Estimates for ideal, clean interfaces

formula  method  remark  W_sep [J/m2]
orthorhombic Co2Si(001) with a CrB-type NiB(010) overlayer  estimated r2SCAN+rVV10  -  3.4
P21 Te2O5(10-1) on Fm-3m K2Se(111)  estimated r2SCAN+rVV10  -  0.7
Cmcm HfGe2(010) on Pnma Ba3GeO(010)  estimated r2SCAN+rVV10  this method failed a lab check: work of separation  1.2
tetragonal Sn(110) with an orthorhombic BaPd(010) overlayer  estimated r2SCAN+rVV10  -  1.4
Fm-3m NaH(100) on C2/m HgCdO2(11-1)  estimated r2SCAN+rVV10  -  0.9
AlB2-type ThNi2(10-10) with a hexagonal Nd(0001) overlayer  estimated r2SCAN+rVV10  -  3.3
Cmce Ba2PdF6(100) on P63/mmc SrAgP(10-10)  estimated r2SCAN+rVV10  -  1.3
cubic LaZn(100) with a cubic LaPd3(100) overlayer  estimated r2SCAN+rVV10  -  3.5
orthorhombic SrN6(001) with an orthorhombic CoGe2(110) overlayer  estimated r2SCAN+rVV10  this method failed a lab check: work of separation  0.7
cubic BaMoO3(100) with a face-centered cubic Ag(111) overlayer  estimated r2SCAN+rVV10  -  1.3
Tl(0001) on N-ended Ta2N(0001) (ε-Fe2N structure)  estimated r2SCAN+rVV10  this method has passed no lab check, and failed one on pairs that react  0.9
cubic TaN(100) with a β-WP2(021) overlayer  estimated r2SCAN+rVV10  -  2.4